Estimates for ideal, clean interfaces

- rutile IrO2(100)/half-Heusler DyNiSb(110): ML-r2SCAN+rVV10 (remark: this method failed a lab check: work of separation) work of separation 3.38 J/m²
- rhombohedral MoB2(01-12)/WC-type MoP(0001): ML-r2SCAN+rVV10 work of separation 4.74 J/m²